Properties predicted by machine learning (not calculations)

crystal	functional	remark	result
a-Ge<sub>15</sub>As<sub>40</sub>Se<sub>9</sub>S<sub>36</sub>	ML-HSE	a learned potential made the glass	predicted gap without tail states 2.26 eV
amorphous Ta52Si39Ti9 oxynitride with 22% N	ML-r²SCAN	a learned potential made the glass	predicted gap with tail states 2.47 eV
a-(SiO<sub>2</sub>)<sub>0.71</sub>(La<sub>2</sub>O<sub>3</sub>)<sub>0.206</sub>(Y<sub>2</sub>O<sub>3</sub>)<sub>0.052</sub>(Sc<sub>2</sub>O<sub>3</sub>)<sub>0.032</sub>	ML-r²SCAN	a learned potential made the glass	predicted gap with tail states 4.56 eV
amorphous As25Si20Se55	ML-r2SCAN+D3	a learned potential made the glass	predicted gap without tail states 2.01 eV
a-Rh<sub>34</sub>Ge<sub>15</sub>Te<sub>24</sub>Se<sub>27</sub>	ML-r2SCAN+D3	a learned potential made the glass	predicted gap without tail states 1.74 eV
a-(La<sub>2</sub>O<sub>3</sub>)<sub>0.425</sub>(Ga<sub>2</sub>O<sub>3</sub>)<sub>0.345</sub>(MgO)<sub>0.23</sub>	ML-HSE	a learned potential made the glass	predicted gap with tail states 4.72 eV
a-Ga<sub>16</sub>Ge<sub>6</sub>As<sub>27</sub>Te<sub>20</sub>S<sub>31</sub>	ML-HSE	a learned potential made the glass	predicted gap without tail states 1.80 eV
a-(Y<sub>2</sub>O<sub>3</sub>)<sub>0.487</sub>(Al<sub>2</sub>O<sub>3</sub>)<sub>0.252</sub>(SiO<sub>2</sub>)<sub>0.261</sub>	ML-r²SCAN	a learned potential made the glass	predicted gap with tail states 4.34 eV
a-As<sub>43</sub>Te<sub>29</sub>Se<sub>28</sub>	ML-HSE	a learned potential made the glass	predicted gap without tail states 1.65 eV
amorphous Ge71Mg17Y12 oxynitride with 40% N	ML-r²SCAN	a learned potential made the glass	predicted gap with tail states 2.79 eV
amorphous Si70Al12Ta9Np9 oxynitride with 5% N	ML-r²SCAN	a learned potential made the glass	predicted gap with tail states 3.02 eV
amorphous As29Ge11Se60	ML-r2SCAN+D3	a learned potential made the glass	predicted gap without tail states 1.76 eV
a-As<sub>59</sub>Sb<sub>15</sub>Se<sub>26</sub>	ML-r2SCAN+D3	a learned potential made the glass	predicted gap without tail states 1.29 eV
a-(Al<sub>2</sub>O<sub>3</sub>)<sub>0.432</sub>(SiO<sub>2</sub>)<sub>0.485</sub>(Y<sub>2</sub>O<sub>3</sub>)<sub>0.083</sub>	ML-HSE	a learned potential made the glass	predicted gap with tail states 5.56 eV
a-Si<sub>0.63</sub>Al<sub>0.37</sub>O<sub>1.024</sub>N<sub>0.527</sub>	ML-HSE	a learned potential made the glass	predicted gap with tail states 4.58 eV
amorphous Si52Ta31Sr12Ti5 oxide	ML-r²SCAN	a learned potential made the glass	predicted gap with tail states 3.68 eV